Machine-learning estimates, not calculations

Q: What does ML-estimated r2SCAN+rVV10 give for zirconium(0001) deposited on Co2Si-structured dinickel silicide (210) (remark: this method has passed no lab check, and failed one on pairs that react)?
A: The work of separation is 4.24 J/m².

Q: What does ML-estimated r2SCAN+rVV10 give for silver(111) grown on MgCu2(111)?
A: The work of separation is 2.7 J/m².

Task: estimate the ML-estimated r2SCAN+rVV10 result for platinum silicide (011) grown on germanium(111) (remark: this method failed a lab check: work of separation).
Answer: work of separation 2.03 J/m²

Q: What does ML-estimated r2SCAN+rVV10 give for C2/c BiO2(100) on Fd-3m Mg2GeO4(111)?
A: The work of separation is 2.07 J/m².